ML estimates for materials that may not exist (not first-principles results)

With ML-DFT-r2SCAN, we obtain for tetragonal Mn$_2$Nb$_2$Ni$_2$InGa (P$\bar{4}$m2) a mean sound speed of 3.12 km/s. Calculations on Ga2Te3 (Cm) with ML-r²SCAN+rVV10 and r²SCAN yield a largest longitudinal e of 0.22 C/m². Calculations on orthorhombic MoMnBe (Imma) with ML-DFT-r2SCAN yield an elastic constant (C66) of 119.5 GPa. With ML-DFT-r2SCAN, we obtain for Mn2ScSi2 (Cmmm) a universal anisotropy index of 0.31. With ML-DFT-r2SCAN, we obtain for HoSbO4 (C2/c) a distance to the next valence band of 0.054 eV. Calculations on a neutral O vacancy defect in triclinic Zn$_2$Mn$_3$O$_7$ (P$\bar{1}$) with ML-DFT-r2SCAN yield a change of the net moment by a vacancy of 0.044 μB. With ML-DFT-r2SCAN, we obtain for monoclinic Cu$_3$O$_2$Br$_2$ (P2$_1$/c) an electron density of states mass of 7.9 m_e. With ML-DFT-r2SCAN, we obtain for monoclinic Sr$_2$UGa$_8$P$_2$O$_{20}$ (Pm) a vibrational free energy (100 K) of 71.9 meV/atom. Calculations on tetragonal ScHfPt$_2$Au$_2$Al$_2$ (P$\bar{4}$m2) with ML-DFT-r2SCAN yield a reflectance (450 nm) of 37.0 %. With ML-DFT-r2SCAN, we obtain for orthorhombic Nb$_3$Cu$_3$Pd$_6$S$_8$ (Pmma) a lead of parallel spins over the best other order of -2 meV per magnetic atom. Calculations on tetragonal CoNiPd$_6$ (P4/mmm) with ML-DFT-r2SCAN yield a states at Fermi level with spin-orbit coupling of 1.13 per eV per atom. With ML-DFT-r2SCAN, we obtain for tetragonal Mg$_2$SnO$_2$Se$_2$ (I4/mmm) an estimated band gap with spin-orbit coupling of 0.36 eV. Calculations on a hexagonal Hf$_5$Si$_3$(0001)/rhombohedral perovskite LaCuO$_3$(01$\bar{1}$2) junction with ML-r²SCAN+rVV10 yield a contact potential of -2.52 eV. With ML-DFT-r2SCAN, we obtain for tetragonal Sr$_3$Sc$_2$Ba$_4$ (P4$_2$/mmc) a mean sound speed of 1.68 km/s. With ML-DFT-r2SCAN, we obtain for rhombohedral BaMgPdZn (R3m) a lowest plasma frequency of 2.95 eV. With ML-r²SCAN+U, we obtain for rhombohedral Ca$_3$Ni$_7$BAs$_3$O$_{19}$ (R3) a hydrostatic bulk modulus of 140 GPa. With ML-DFT-r2SCAN, we obtain for monoclinic BeTaF$_7$ (P2$_1$/m) a vibrational free energy (600 K) of -67 meV/atom. With ML-DFT-r2SCAN, we obtain for SmPdCd (P-62m) a density of 9.2 g/cm³. With ML-r²SCAN+rVV10, we obtain for R-3m RbLuS2(0001) on Fm-3m ZrO2(111) an interface dipole of -1.51 eV. Calculations on Sc2PdAl (P21/m) with ML-DFT-r2SCAN yield a hydrostatic bulk modulus of 89 GPa. With ML-r²SCAN shifted to the HSE06 gap, we obtain for triclinic RbKNaTlF$_6$ (P$\bar{1}$) an onset of direct absorption at 1 per μm of 5.97 eV. Calculations on hexagonal BaAuZn (P6$_3$/mmc) with ML-DFT-r2SCAN yield a daylight through a 10 nm film of 39.9 %. With ML-r²SCAN+rVV10, we obtain for a rhombohedral CaCN$_2$(11$\bar{2}$0)/tetragonal CuAlS$_2$(110) junction a shortest distance across of 1.91 Å. Calculations on triclinic calcium pyroniobate (P$\bar{1}$) with ML-DFT-r2SCAN yield a net moment of 0.000 μB per atom. With ML-DFT-r2SCAN, we obtain for YBiO2Se (Cc) a vibrational free energy (1000 K) of -349 meV/atom. With ML-DD-r²SCANH with spin-orbit coupling, we obtain for orthorhombic tetraphosphorus triselenide (Pbcm) an excess of the least direct gap over the band gap by DD-r2SCANH of 0.057 eV. With ML-r²SCAN + spin-orbit coupling, we obtain for orthorhombic LiCaVO$_4$ (Cmcm) a valence spin splitting of 0.00 meV. With ML-DFT-r2SCAN, we obtain for tetragonal BaFeIrS$_2$ (I$\bar{4}$m2) a largest spin moment within a sphere of 3.01 μB. With ML-r²SCAN + spin-orbit coupling, we obtain for orthorhombic C$_3$H$_7$WO$_4$ (Pna2$_1$) a valence spin splitting of 0.72 meV. Calculations on tetragonal BeHgS$_2$ (I$\bar{4}$2d) (at a temperature of 300 K) with ML-DFT-r2SCAN yield a frequency below which heat is carried (50%) of 32.6 cm-1. With ML-DFT-r2SCAN, we obtain for Y4Pt2Al5 (P2/m) a colour CIELAB (L*) of 79.1. Calculations on tetragonal YRh$_2$ZnAl (P4/nmm) with ML-DFT-r2SCAN (remark: probably metallic, and in good metals electrons carry most of the heat) yield a minimum lattice thermal conductivity of 0.755 W/(m K).